These calculated values have been blurred a little, so none is exact

The -1 state of Sc on the Zn site paired with a Zn vacancy in ZnSe (zinc-blende) was studied in approximate r2SCAN, where its energy barrier for diffusion (excluding formation) (in all three dimensions) equals 0.72 eV.